Estimates for ideal, clean interfaces

ML-r2SCAN+rVV10 predicts that P6/mmm AlB2(0001) on I-42d ZnGeP2(101) (remark: this method failed a lab check: work of separation) has a work of separation per unit area of 1.5 J/m².

ML-r2SCAN+rVV10 gives Ti (10-10) [P63/mmc] deposited on HfZrO4 (110) [P-1] [baddeleyite (110)] (remark: this method failed a lab check: work of separation) a work of separation per unit area of 2.8 J/m².